## Na4Ti6Cu3Sb5As2O30 (space group P-1)
ML-r2SCAN+rVV10 results
hole mass: 15 m_e